ML-r2SCAN shifted to the HSE06 gap predicts that tetragonal FrUTiAtO<sub>5</sub> (space group I4/mcm) has a 589 nm birefringence of 0.225.

ML-r2SCAN shifted to the HSE06 gap gives orthorhombic RbUAsO<sub>6</sub> (space group Imma) a 589 nm birefringence of 0.047.